# Neural-network predictions for materials that may not exist

ordered Hf3.5Ti1.5AsN2 (Cm) was studied in ML-HSE06, where its estimated band gap equals 0.0 eV.
Within ML-GW (G0W0@r2SCAN), LaPS4 (P2_1/c) is found to have an estimated band gap of 4.1 eV.
BeSi5C4N2 (P-4m2) was studied in ML-HSE06, where its estimated band gap equals 2.2 eV.
Within ML-DD-r2SCANH with spin-orbit coupling, Mg30Ti7 (P1) is found to have an estimated band gap of 0.6 eV.
Within ML-HSE06, FGe23O47Y (Amm2) is found to have an estimated band gap of 3.7 eV.
HoOPZn (R-3m) was studied in an ML model of an optimally tuned hybrid (remark: 4f levels left out), where its estimated band gap equals 2.2 eV.
P2S2Sr (P-3m1) was studied in ML-HSE06, where its estimated band gap equals 1.0 eV.
LuNa3O6Pr2 (Cmm2) was studied in ML-HSE06 (remark: 4f levels left out), where its estimated band gap equals 4.9 eV.
Cs8Mo6O24Zr (C2/m) was studied in ML-HSE06, where its estimated band gap equals 5.6 eV.
Bi2Li8O10Pd (C2/m) was studied in ML-HSE06, where its estimated band gap equals 2.7 eV.
Sc6SiBi14O32 (I23) was studied in ML-HSE06, where its estimated band gap equals 3.6 eV.
Within ML-HSE06, Se4SrY2 (Cmcm) is found to have an estimated band gap of 1.8 eV.
AgK2Se6Y3 (C2/m) was studied in ML-HSE06, where its estimated band gap equals 2.4 eV.
Within ML-HSE06, AuCaScTe3 (P2_1/m) is found to have an estimated band gap of 0.5 eV.
CaF5Rh (Cmme) was studied in ML-HSE06, where its estimated band gap equals 3.3 eV.
Within ML-DD-RSH-CAM with spin-orbit coupling, CdO6PdTe (P321) is found to have an estimated band gap of 3.7 eV.
Within ML-HSE06, Na7PaO6 (P1) is found to have an estimated band gap of 4.0 eV.
AgRb3Si4 (Pmmn) was studied in ML-HSE06, where its estimated band gap equals 1.6 eV.
Ga2P2Sr (R-3m) was studied in ML-HSE06, where its estimated band gap equals 0.5 eV.
K2MnNiO8Pd2 (C2/m) was studied in ML-HSE06, where its estimated band gap equals 2.8 eV.
F3TlZn (Pm-3m) was studied in ML-G0W0 with spin-orbit coupling, where its estimated band gap equals 5.9 eV.
Cl14FePb2Tl2V2 (P312) was studied in ML-HSE06, where its estimated band gap equals 2.3 eV.
CaLu2O4 (Ama2) was studied in ML-HSE06, where its estimated band gap equals 5.0 eV.
Ca2HfF5·H2O (Cmcm) was studied in ML-HSE06, where its estimated band gap equals 4.0 eV.